ML estimates for known or invented materials.

CaGaCu2O4F (P-1)
functional: ML-r2SCAN
equivalent Debye temperature for the first phonon frequency moment: 616 K

LiP3 (C2/m)
functional: ML-r2SCAN
equivalent Debye temperature for the first phonon frequency moment: 521 K

RuMgSbO6 (P-31c, #163)
functional: ML-r2SCAN+U
equivalent Debye temperature for the first phonon frequency moment: 761 K

La3Y9Sb4O28 (I4/mmm)
functional: ML-r2SCAN
equivalent Debye temperature for the first phonon frequency moment: 646 K

BaGa2O(BO3)2 (R32)
functional: ML-r2SCAN
equivalent Debye temperature for the first phonon frequency moment: 935 K

Rh2MnS4 (Fd-3m, #227)
functional: ML-r2SCAN
equivalent Debye temperature for the first phonon frequency moment: 478 K

LaH3Se3O6 (R3m, #160)
functional: ML-r2SCAN+U
equivalent Debye temperature for the first phonon frequency moment: 1140 K

Be4LiP3 (I4mm, #107)
functional: ML-r2SCAN
equivalent Debye temperature for the first phonon frequency moment: 703 K

Ag3Mn2Pd6 (P-1, #2)
functional: ML-r2SCAN+rVV10
equivalent Debye temperature for the first phonon frequency moment: 259 K

Rh2RbAs2 (I4/mmm, #139)
functional: ML-r2SCAN
equivalent Debye temperature for the first phonon frequency moment: 296 K

CaCdTe2 (Pmc21)
functional: ML-r2SCAN+rVV10
equivalent Debye temperature for the first phonon frequency moment: 209 K

Zn2TeCl3 (C2, #5)
functional: ML-r2SCAN+rVV10
equivalent Debye temperature for the first phonon frequency moment: 294 K

VSb (vanadium antimonide) (P63/mmc, #194)
functional: ML-r2SCAN
equivalent Debye temperature for the first phonon frequency moment: 319 K

Rh3AgInY (R3m, #160)
functional: ML-r2SCAN
equivalent Debye temperature for the first phonon frequency moment: 252 K

YSb (yttrium antimonide) (Fm-3m, #225)
functional: ML-r2SCAN
equivalent Debye temperature for the first phonon frequency moment: 240 K

HgCdTe2 (P-4m2)
functional: ML-r2SCAN+rVV10
equivalent Debye temperature for the first phonon frequency moment: 175 K

KReF8 (P4/nmm)
functional: ML-r2SCAN
equivalent Debye temperature for the first phonon frequency moment: 598 K

Cu5Ag4O10 (Pm, #6)
functional: ML-r2SCAN
equivalent Debye temperature for the first phonon frequency moment: 608 K

Fe5Gd11O24 (C2, #5)
functional: ML-r2SCAN
equivalent Debye temperature for the first phonon frequency moment: 594 K

V3BiLa2O12 (P-1, #2)
functional: ML-r2SCAN
equivalent Debye temperature for the first phonon frequency moment: 687 K

W2Mo3MnS24 (Pm, #6)
functional: ML-r2SCAN+rVV10
equivalent Debye temperature for the first phonon frequency moment: 507 K

FeK2TeO5 (Fddd, #70)
functional: ML-r2SCAN+U
equivalent Debye temperature for the first phonon frequency moment: 583 K

CuSrSbOSe2 (C222, #21)
functional: ML-r2SCAN
equivalent Debye temperature for the first phonon frequency moment: 314 K

MnLiCs2O4 (Cmc21, #36)
functional: ML-r2SCAN
equivalent Debye temperature for the first phonon frequency moment: 585 K

CaRaO2 (Pnma, #62)
functional: ML-r2SCAN
equivalent Debye temperature for the first phonon frequency moment: 437 K

Ca2Mn2Ge3Ir (F-43m)
functional: ML-r2SCAN
equivalent Debye temperature for the first phonon frequency moment: 301 K

Ba2SnS3F2 (Pnma)
functional: ML-r2SCAN+rVV10
equivalent Debye temperature for the first phonon frequency moment: 348 K

Ni2HfLa4GeO12 (P-1, #2)
functional: ML-r2SCAN+U
equivalent Debye temperature for the first phonon frequency moment: 600 K

Ga4MgS7 (Pmn21, #31)
functional: ML-r2SCAN+rVV10
equivalent Debye temperature for the first phonon frequency moment: 447 K

KCN (potassium cyanide) (P1, #1)
functional: ML-r2SCAN
equivalent Debye temperature for the first phonon frequency moment: 712 K

NaBaAs (P63/mmc)
functional: ML-r2SCAN
equivalent Debye temperature for the first phonon frequency moment: 217 K

VBaAs2N4O4 (P63mc, #186)
functional: ML-r2SCAN+U
equivalent Debye temperature for the first phonon frequency moment: 788 K